* triclinic Rb$_2$In$_2$(Te$_4$O$_{10}$)(TeO$_3$)$_2$ in P$\bar{1}$: ML-r2SCAN average electron effective mass 2.14 m_0
* orthorhombic silver indium ditelluride in Pna2$_1$, v$_{Te}^{0}$ defect, Te-rich: ML-r2SCAN+rVV10 ΔE$_f$ 2.00 eV
* amorphous La$_{20.5}$Bi$_{20.5}$O$_{54.3}$N$_{4.7}$: ML-r2SCAN+rVV10 (remark: a learned potential made the glass) density ρ 7.12 g/cc
* hexagonal titanium in P6$_3$/mmc, dilute Rh impurity: ML-r2SCAN enthalpy of solution from the pure element -0.89 eV
* tetragonal lithium selenogallate in P$\bar{4}$m2: ML-r2SCAN+rVV10 m$_h$* 0.82 m_0
* Si$_{0.9}$La$_{0.1}$O$_{1.95}$/GaN gate stack: ML-r2SCAN with hybrid band edges (remark: a learned potential made the glass; this method failed a lab check) conduction-edge offset (insulator relative to the semiconductor) 3.86 eV
* monoclinic MnNi$_2$Pt$_8$ in C2/m: ML-r2SCAN plasma frequency 3.49 eV
* FrRb2H3 in P-3m1: ML-r2SCAN+rVV10 (remark: without LO-TO splitting) highest-frequency Γ mode without LO–TO splitting 819 1/cm